Estimates, from a fitted model

For each compound: ML-estimated heat conductivity [W/(m K)]; ML-estimated bulk modulus K [GPa]
Y4Bi2O9 2.12 90
Nb4GeTe4 1.21 56
MgSiN₁.₉₂Cl₀.₀₈Yb₀.₀₂O₀.₀₃ 13.4 170
Sr₄GdB₃O₁₀ 1.53 90
Be0.59Hg0.41Te 1.47 51
Cs₃Sb₂Br₆Cl₃ 0.313 14
AgCsI2 0.262 14
NaGaS₂ 3.50 36